La3Zn2Al7 in R-3m by ML-DFT (r2SCAN) → minimum unscreened plasma energy over polarizations 2.85 eV
junction between Si0.6875Ge0.3125 and Si0.875Ge0.125, coherently strained to (110)-oriented Si0.3125Ge0.6875 by ML-HSE06+SOC → predicted bandgap of Si0.6875Ge0.3125 0.93 eV
Cs2Co3As3 in Amm2 by ML-DFT (r2SCAN) → longitudinal wave velocity 3.23 km s⁻¹
Y2Ge3N4 in I4/mmm by ML-DFT (r2SCAN) → best-axis ρλ 18.1 ×10⁻¹⁶ Ω m²
Fe2MnCo in I4mm by ML-DFT (r2SCAN) → (ρλ)_max (worst transport axis) 16.6 ×10⁻¹⁶ Ω m²
Nb2Ti3Mo in R-3m by ML-DFT (r2SCAN) → bulk modulus divided by modulus of rigidity 3.40
YZr2Cu4Mn4 in Immm by ML-DFT (r2SCAN) → lowest plasmon energy 14.4 eV
Bi2Mo3O12 in C2/c, evaluated at temperature T = 300 K by ML-DFT (r2SCAN) → specific-heat-weighted anharmonic phonon linewidth in percent of frequency 5.62
Pb3Cu2Si4O14 in C2/c by ML-DFT (r2SCAN) → net spin moment 0.000 μ_B/atom
Zn2PO3N in Pnma by ML-DFT (r2SCAN) → speed of sound (transverse waves) 3.11 km s⁻¹
junction between In0.75Ga0.25As and Hg0.4375Zn0.25Mg0.3125Se, coherently strained to (001)-oriented InP by ML-HSE06+SOC → predicted bandgap of Hg0.4375Zn0.25Mg0.3125Se 1.27 eV
Ti10CuSn5 in R3 by ML-DFT (r2SCAN) → imaginary dielectric function ε_2 (interband only) at 0.75 eV 41.6
FrBi2Cl7 in P-1 by ML-hybrid DFT (HSE06) → optical polarizability 35.5 Å³ per formula unit
Ta2Nb2Ga5SiAu11 in Cmmm by ML-DFT (r2SCAN) → Fermi velocity v_F (rms) 5.58 ×10⁵ m/s
CaSrPdIn in R3m by ML-r²SCAN+rVV10 → reflectance R(λ_dip) 36.5 %
Cu2AuSn in P4/mmm by ML-DFT (r2SCAN) → maximum plasma frequency 7.92 eV